Surrogate-model predictions

Task: estimate the ML-predicted r²SCAN+rVV10 result for WC-type MoP (10-10) covered by cubic LaSe (100).
Answer: work of separation 2.3 J/m²

Q: What does ML-predicted r²SCAN+rVV10 give for P4/nmm PaAs2(001) on I4/mmm Sr3Ti2O7(001) (remark: this method failed a lab check: work of separation)?
A: The work of separation is 1.14 J/m².

Task: estimate the ML-predicted r²SCAN+rVV10 result for I4/m Nb21S8(110) on P63/mmc RhTe(10-10).
Answer: work of separation 3.12 J/m²

Task: estimate the ML-predicted r²SCAN+rVV10 result for Pm-3m Ti3AlN(110) on Fd-3m ZnCr2O4(100) (remark: this method failed a lab check: work of separation).
Answer: work of separation 4.3 J/m²